1. VC2Pd (space group P4/mmm): ML-r²SCAN ρλ along the most favorable axis 8.9 ×10⁻¹⁶ Ω m²
2. Li2SiF6 (space group P42/mnm): ML-r²SCAN lattice vibrational free energy at 200 K 62.8 meV/atom
3. Cs<sub>3</sub>Tb<sub>2</sub>I<sub>9</sub> (space group R-3c), at a temperature of 300 K: ML-r²SCAN+rVV10 κ<sub>L</sub> at 100 nm grain size 0.330 W/(m·K)
4. Fr2HfZr3I12 (space group C2/m): ML-r²SCAN+rVV10 estimated min. direct gap (incl. SOC) 0.59 eV
5. RbVCl<sub>6</sub> (space group C2/m): ML-r²SCAN E<sub>g</sub> (r2SCAN, no SOC) 0.96 eV
6. Sc<sub>3</sub>Mg<sub>2</sub>Ni<sub>3</sub> (space group P6<sub>3</sub>/mcm): ML-r²SCAN spectral extent of optical hyperbolicity 0.000 eV
7. SrPdIn (space group P-62m): ML-r²SCAN R(633 nm) 64.8 %
8. trigonal ThBa2 intermetallic (space group No. 164): ML-r²SCAN R(633 nm) 60.2 %